Surrogate-model predictions

Crystal, Space group, System, Method, Remark, Result
HfZrO4, Pc, "complex of a vacancy on the Zr sublattice and the O_Zr substitutional defect at nearest-neighbour separation, an ordered alloy", ML-HSE06, shallow levels aren't counted, transition level above valence band (+1/0) 1.32 eV
monoclinic ZrO2, P21/c, Cu on Zr's site next to Ge on Zr's site, ML-estimated HSE06, shallow levels aren't counted, transition level above valence band (-3/-5) 4.22 eV
monoclinic HfO2, -, nearest-neighbour pair of substitutional La on the Hf site and a single As atom replacing O, surrogate HSE06, shallow levels aren't counted, location of ε(+1/0) above the valence band edge 2.39 eV
α-quartz SiO2, P3221, 1NN complex of the Ca_Si substitutional defect with B substituting for Si, ML-HSE06, shallow levels aren't counted, -2/-3 thermodynamic level (from VBM) 5.01 eV
4H-SiC, -, B on C's site next to interstitial N, ML-predicted HSE06, shallow levels aren't counted, ε(+3/+2) referenced to the valence band edge 0.16 eV
wurtzite GaN, P63mc, Mg_Ga-Cu_i complex, estimated HSE06, shallow levels aren't counted, ε(+1/0) referenced to the valence band edge 1.2 eV
wurtzite AlN, -, H atom at an interstitial site beside Sn on the Al site, estimated HSE06, shallow levels aren't counted, transition level above valence band (0/-2) 5.11 eV
silicon, -, complex of Ag replacing a Si atom and Ag replacing a Si atom, ML-HSE06, shallow levels aren't counted, thermodynamic 0/-1 level above the valence band 0.68 eV
zinc-blende BAs, -, Cu on the B sublattice paired with Ca at a site normally held by B at nearest-neighbour distance, surrogate HSE06, shallow levels aren't counted, energy of the -2/-3 transition above the valence band top 1.7 eV
beta-Ga2O3, C2/m, P on O's site next to interstitial Ni, ML-estimated HSE06, shallow levels aren't counted, ε(+3/+1) above the valence band maximum 1.84 eV
rutile GeO2, -, nearest-neighbour configuration of one Sr atom in place of a host Ge atom and substitutional F on the O site, ML-predicted HSE06, shallow levels aren't counted, position of the +1/0 level above the VBM 0.81 eV
h-BN, P63/mmc, complex of substitutional P on the B site and the Al_B substitutional defect at nearest-neighbour separation, ML-HSE06, shallow levels aren't counted, ε(-1/-2) above the valence band maximum 5.21 eV
α-Al2O3, -, Cu-on-Al substitution adjacent to Si on the Al sublattice, ML-estimated HSE06, shallow levels aren't counted, transition level above valence band (-1/-3) 7.65 eV
β-Si3N4, -, nearest-neighbour pair of Sn substituting for Si and the Mg-on-Si substitution, ML-estimated HSE06, shallow levels aren't counted, position of the 0/-1 level above the VBM 0.83 eV
bixbyite In2O3, Ia-3, Fe on In's site next to Y on In's site, estimated HSE06, shallow levels aren't counted, transition level above valence band (+1/0) 0.57 eV
zinc-blende InP, -, interstitial Ni paired with a single Be interstitial at nearest-neighbour distance, surrogate HSE06, shallow levels aren't counted, "+2/0 level, VBM-referenced 1.24 eV"
zinc-blende GaP, F-43m, P atom at an interstitial site beside a C interstitial, estimated HSE06, shallow levels aren't counted, 0/-1 charge-state transition energy above the VBM 1.38 eV
rhombohedral LaAlO3, R-3c, "Ta on La's site next to interstitial vanadium (V, which isn't a vacancy)", estimated HSE06, shallow levels aren't counted, transition level ε(5+/6+) measured from the VBM 0.72 eV
tetragonal rutile SnO2, -, C on O's site next to N on O's site, surrogate HSE06, shallow levels aren't counted, "+3/+1 level, VBM-referenced 2.19 eV"
"SiGe, ordered as zinc blende (the real alloy is random)", -, nearest-neighbour pair of an interstitial C atom and the Sn-on-Si substitution, ML-estimated HSE06, shallow levels aren't counted, +1/0 ionization level above the VBM 0.13 eV
InGaZnO4, P2/m, "Li_Zn-Y_In complex, an ordered alloy", ML-predicted HSE06, shallow levels aren't counted, transition level above valence band (0/-1) 0.61 eV
zinc-blende CdTe, -, substitutional hafnium on the cadmium sublattice paired with a Mn_i interstitial, ML-predicted HSE06, shallow levels aren't counted, +2/+1 ionization level above the VBM 1.27 eV
anatase TiO2, -, complex of Ni at a Ti site and O replacing a Ti atom, ML-predicted HSE06, shallow levels aren't counted, ε(+1/0) above the valence band maximum 1.41 eV
C, Fd-3m, nearest-neighbour configuration of an interstitial Be atom and Be at a site normally held by C, ML-predicted HSE06, shallow levels aren't counted, +1/0 ionization level above the VBM 0.62 eV